At the ML-DD-RSH-CAM level, the Vac(Zn) defect in tetragonal ordered Mg0.5Hg0.25Zn0.25S in I-42m, no. 121 (remark: further charges may be stable) shows a transition level above valence band (0/-1) of 1.85 eV.
According to ML-r2SCAN with HSE06 band edges, the Re(Nb) defect in hexagonal Sr4Nb2O9 in P63/m, no. 176 (remark: further charges may be stable) has a transition level above valence band (0/-1) of 4.32 eV.
According to ML-r2SCAN+rVV10 with HSE06 band edges, Au on Bi's site in BiCuO2 in P21/m (remark: further charges may be stable) has a transition level above valence band (0/-1) of 0.59 eV.
At the ML-r2SCAN+rVV10 with HSE06 band edges level, O on F's site in SbOF3 in P21/c (remark: further charges may be stable) shows a transition level above valence band (0/-1) of 3.21 eV.
According to ML-HSE06, the N(O) defect in monoclinic Ga4GeO8 in C2/m, no. 12 (remark: further charges may be stable) has a transition level above valence band (0/-1) of 2.31 eV.
At the ML-HSE06 level, the F(O) defect in triclinic RaAl2(P2O7)2 in P-1, no. 2 (remark: further charges may be stable) shows a transition level above valence band (0/-1) of 4.72 eV.
According to ML-r2SCAN+rVV10 with HSE06 band edges, the S(Se) defect in monoclinic ordered SrSe0.25S0.75 in C2/m, no. 12 (remark: further charges may be stable) has a transition level above valence band (0/-1) of 3.65 eV.
According to ML-DD-RSH-CAM, the H(i) defect in orthorhombic SrSnS3 in Pnma, no. 62 (remark: further charges may be stable) has a transition level above valence band (0/-1) of 1.91 eV.